Estimates for ideal, clean interfaces

P-6m2 MoC(11-20) on P4132 Ta3Al2C(110) was studied in surrogate r²SCAN+rVV10, where its work of separation equals 4.43 J/m².
Ta(110) deposited on Co2MnGa(110) was studied in surrogate r²SCAN+rVV10, where its work of separation equals 4.9 J/m².